| Compound | Space group | System | Theory | Remark | (+1/0) charge transition level above the VBM [eV] |
|---|---|---|---|---|---|
| Ag2Ti4O9 | C2/m | interstitial Rh | ML-r2SCAN with HSE06 band edges | further charges may be stable | 2.08 |
| Ga7Si8AsO28 | P1 | Al on Si's site | ML-r2SCAN with HSE06 band edges | further charges may be stable | 0.48 |
| SiO2 | C2/c | selenium substituting for oxygen | ML-r2SCAN with HSE06 band edges | further charges may be stable | 1.63 |
| Te3C2SO11 | P1 | gallium substituting for oxygen | ML-DD-RSH-CAM | further charges may be stable | 3.21 |
| Ba3ZnNb2O9 | P-3m1 | fluorine substituting for oxygen | ML-hybrid DFT (HSE06) | further charges may be stable | 3.99 |
| NaNb3O8 | Cmcm | nitrogen substituting for oxygen | ML-hybrid DFT (HSE06) | further charges may be stable | 1.02 |
| ordered Mg0.5Zn0.5O | Cm | native oxygen interstitial | ML-r2SCAN with HSE06 band edges | further charges may be stable | 0.71 |
| In4Sb2AsP | Pnma | phosphorus vacancy | ML-hybrid DFT (HSE06) | further charges may be stable | 0.40 |
| Ca2Al2O5 | Fmmm | F on O's site | ML-hybrid DFT (HSE06) | further charges may be stable | 4.94 |
| ScTaO4 | Pnc2 | Cl on O's site | ML-hybrid DFT (HSE06) | further charges may be stable | 4.78 |
| ScSb3S6 | R-3m | native scandium interstitial | ML-r2SCAN+rVV10 with HSE06 band edges | further charges may be stable | 1.56 |
| ScVO4 | I4_1/amd | fluorine substituting for oxygen | ML-r2SCAN with HSE06 band edges | further charges may be stable | 3.17 |